Crystal; Functional; Remark; Electron barrier [eV]
Si0.8La0.2O1.16N0.5/monolayer MoS2 heterojunction; ML-r2SCAN with hybrid band edges; "a learned potential made the glass; this method failed a lab check"; 2.68
Ta0.8Nb0.2O1.52N0.65/4H-SiC heterojunction; ML-r2SCAN with hybrid band edges; "a learned potential made the glass; this method failed a lab check"; -0.42
Hf0.7Al0.3O1.85/GaAs heterojunction; ML-r2SCAN with hybrid band edges; "a learned potential made the glass; this method failed a lab check"; 2.22
Al0.8B0.2O1.5/GaAs heterojunction; ML-r2SCAN with hybrid band edges; "a learned potential made the glass; this method failed a lab check"; 2.63
InTaO4/GaP heterojunction; ML-r2SCAN with hybrid band edges; "a learned potential made the glass; this method failed a lab check"; 0.01
amorphous Al0.8Si0.2O1.6 on GaAs; ML-r2SCAN with hybrid band edges; "a learned potential made the glass; this method failed a lab check"; 2.62
Mg2Y2O5/Si heterojunction; ML-r2SCAN with hybrid band edges; "a learned potential made the glass; this method failed a lab check"; 1.63
amorphous Ti0.5Zr0.5O1.71N0.19 on GaN; ML-r2SCAN with hybrid band edges; "a learned potential made the glass; this method failed a lab check"; 0.62